amorphous Cu41Ga39Y12Hf8 oxide / ML-r2SCAN (remark: a learned potential made the glass) / static dielectric constant: 14
(011)-oriented C18H8F6N2 surface (#14) / ML-r2SCAN+rVV10 / ionization potential (IP): 6.1 eV
WNi2 (I4/mmm), (110) surface / an ML model of the study of adsorption in HSE06+D4 (starting from r2SCAN+rVV10's structures) / sulfur adsorption energy E_ads at the HSE06-D4 level: -2.7 eV
junction between β-(Al0.625Ga0.375)2O3 and β-Ga2O3 on a (010) β-Al0.25In0.25Ga1.5O3 substrate / an ML model of a dielectric-dependent hybrid + SOC (remark: this method failed a lab check) / CBM of the second layer relative to the first layer: -1.3 eV